Estimates, from a fitted model

Table. ML-estimated ionization energy [eV].
zinc tin nitride Zn0.9Sn1.1N2 | 5.90
K4Sc2Te2Se3 | 4.03
AgCl0.97O0.03 | 7.00
Na2CdGeS4 | 6.31
hexagonal zinc tin nitride Zn0.8Sn1.2N2 (#186) | 5.69
Ca3Ge4F22 | 11.30
Be3PSe7 | 6.08
Ge2OSe | 5.49